Rough figures, taken from calculations and perturbed at random

monoclinic HfO2, S at a site normally held by O next to one N atom in place of a host O atom / approximate HSE06 (remark: a level of N_O–S_O may be missing) / binding energy of the complex formed via N_O(-1) + S_O(+2) → N_O–S_O(+1): 1.75 eV
HfZrO4 (Pc), complex of carbon replacing an oxygen atom and a silicon atom occupying a hafnium site, an ordered alloy / approximate HSE06 / defect-pair binding energy for C_O(+1) + Si_Hf(0) → C_O–Si_Hf(+1): 2.45 eV
monoclinic ZrO2, Ti_Zr substitutional defect next to C at a site normally held by O / approximate HSE06 (remark: some electrons of C_O–Ti_Zr(-3) may be the host's own) / Fermi-level-dependent binding energy at the conduction band's bottom: -0.49 eV
wurtzite GaN, complex of a single Li atom replacing Ga and the In_Ga substitutional defect at nearest-neighbour separation / approximate HSE06 / binding energy (positive if they attract) (In_Ga(0) + Li_Ga(-2) → In_Ga–Li_Ga(-2)): -0.32 eV
3C-SiC, N on C's site next to N on C's site / approximate HSE06 / Fermi-level-dependent binding energy at the conduction band's bottom: -0.01 eV
α-Al2O3, N_O-V_Al pair / approximate HSE06 (remark: N_O–v_Al(+1) can rearrange into a lower defect; N_O–v_Al can rearrange into a lower defect; v_Al can rearrange into a lower defect) / complex binding energy, N_O(+1) + v_Al(0) → N_O–v_Al(+1): 4.8 eV
α-quartz SiO2, As in place of one Si atom paired with substitutional As on the Si sublattice / approximate HSE06 (remark: the host may rearrange around As_Si–As_Si(-2)) / binding energy (positive if they attract) (Fermi level at the conduction band's bottom): 0.67 eV
silicon, first-neighbour pair formed by substitutional In on the Si site and Pt at a site normally held by Si / approximate HSE06 / binding energy (attraction positive) for In_Si(-1) + Pt_Si(0) → In_Si–Pt_Si(-1): 0.88 eV